Estimates for ideal, clean interfaces

tetragonal Hf3Ge2(100)/β-Ta2N(10-10) stack / surrogate r²SCAN+rVV10 / work of separation: 4.6 J/m2